Surrogate-model predictions for materials that may not exist (not simulated directly)

crystal  space group  case  theory  remark  result
C2H6AlCl3Po  #57  -  ML-r2SCAN+rVV10  -  electron effective mass 1.01 mₑ
In2Zr3Te6  #12  -  ML-r2SCAN  without LO-TO splitting  maximum zone-center phonon frequency (no LO-TO splitting) 193 cm^-1
Ca2SiGeN4  #166  -  ML-r2SCAN+rVV10  -  estimated energy gap 2.04 eV
Si (100) on top of CaTe (100)  -  -  ML-r2SCAN+rVV10  this method failed a lab check  work of separation W_sep 0.77 J m-2
SrTaF7  #205  -  ML-r2SCAN  -  static dielectric constant 9.6
zinc diarsenide (ZnAs2)  #33  -  ML-GW (G₀W₀@r2SCAN)  -  estimated energy gap 1.76 eV
WSi12  Im-3  -  ML-r2SCAN  -  room-temperature resistivity 66 μΩ-cm
Cu(001) on ZnTiO3(10−14) (ilmenite structure)  -  -  ML-r2SCAN+rVV10 with HSE06 band edges  -  Schottky barrier Φ_n 1.30 eV
LiCu2O3  #9  (22-1) face  ML-r2SCAN+U  -  γ_surf 1.00 J m-2
a-Ba0.96Si0.04O1.04  -  -  ML-r2SCAN+rVV10  a learned potential made the glass  formation energy relative to the pure elements -2.79 eV/atom
gadolinium scandate (GdScO3)  #62  -  ML-PBEsol  -  static dielectric constant 28.0
bilayer Zr2PdSe6  -  -  ML-r2SCAN+rVV10  this method failed a lab check  ideal work of separation 0.326 J m-2
amorphous silicon strontium boron magnesium oxynitride (Sr/(Si+Sr+B+Mg) = 0.28, B/(Si+Sr+B+Mg) = 0.24, Mg/(Si+Sr+B+Mg) = 0.05, N/(N+O) = 0.42)  -  -  ML-r2SCAN with HSE06's shift  a learned potential made the glass; this method failed a lab check  estimated E_Tauc 4.87 eV
4H-SiC with an a-Mg0.5La0.5O1.07N0.12 overlayer  -  -  ML-r2SCAN with hybrid band edges  a learned potential made the glass; this method failed a lab check  conduction-edge offset (Mg0.5La0.5O1.07N0.12 minus 4H-SiC) -0.01 eV
ScPd on Si(001), with segregated Ge  -  -  ML-r2SCAN with HSE06 band edges  this method failed a lab check  Schottky barrier Φ_n 0.21 eV
a-Mg0.48Al0.37Ge0.15O1.33  -  -  an ML model of a learned potential  -  density ρ 3.10 g/cc
Ta9VO25  #82  substitutional Cl on the O site  ML-r2SCAN with HSE06 band edges  further charges may be stable  transition level ε(+1/0) measured from the VBM 2.90 eV
RhSc2Al7  #128  (101) face  ML-r2SCAN  -  electron work function 4.12 eV
NaLi3Cu2F8  #46  -  ML-r2SCAN  -  static dielectric constant 7.7
Sc2SeS2  #15  (110) face, from the bulk band edges  ML-r2SCAN+rVV10  -  VBM depth below vacuum 6.06 eV
UV30C30H  #123  -  ML-r2SCAN  -  direction-averaged coefficient of linear thermal expansion (CLTE) at room temperature 7.4 ppm/K
ML SnS2/ZrSiS interface  -  -  ML-r2SCAN+rVV10 with HSE06 band edges  this method failed a lab check  Schottky barrier Φ_n 0.26 eV
P21/c MoO2(010) on Fddd SrN6(001)  -  -  ML-r2SCAN+rVV10 with HSE06 band edges  this method failed a lab check  Schottky barrier Φ_n 2.66 eV
AlSb0.125As0.875/Al0.0625Ga0.9375As0.9375Sb0.0625 heterojunction on a (001) InP substrate  -  -  ML-HSE06 + spin-orbit coupling  this method failed a lab check  band offset CBM(Al0.0625Ga0.9375As0.9375Sb0.0625) − CBM(AlAs0.875Sb0.125) -0.38 eV
BaTiO3/Sr0.5Ba0.5HfO3 heterojunction on a (001) KNbO3 substrate  -  -  an ML model of a dielectric-dependent hybrid + spin-orbit coupling  this method failed a lab check  band offset VBM(BaTiO3) − VBM(Ba0.5Sr0.5HfO3) 0.73 eV
Hg7Zn8SnS16  P1  -  ML-r2SCAN  -  electron effective mass 0.177 mₑ
MoWSe2S2  Cm  interstitial S, in the growth that favours it most  ML-r2SCAN+rVV10 with HSE06 band edges  further charges may be stable  formation energy with the Fermi level at midgap 3.34 eV
Ca3ReO7  #20  at 300 K  ML-r2SCAN  -  κ_L (isotopically pure) 2.18 W m-1 K-1
Co5CuAl6  #65  -  ML-r2SCAN  -  formation energy -0.47 eV/atom
Zr4VN4  #87  (121) face  an ML model of the study of adsorption in HSE06 (starting from r2SCAN's structures)  -  HSE06-calculated oxygen adsorption energy ΔE_O -2.41 eV
ScIn3/β-Ga2O3 (010) Schottky contact  -  -  ML-r2SCAN  -  interface energy E_int -1.03 J m-2
Y8Sc4In3Sn12Au9  #115  -  ML-r2SCAN  -  estimated energy gap 0.00 eV